Machine-learning estimates, not calculations

{"compound": "HfO2", "space_group": "Pca21", "system": "nearest-neighbour pair of Si substituting for O and one Ni atom in an interstitial position", "method": "estimated HSE06", "pair binding energy (Si_O(-2) + Ni_i(0) → Si_O–Ni_i(-2)) [eV]": 1.07}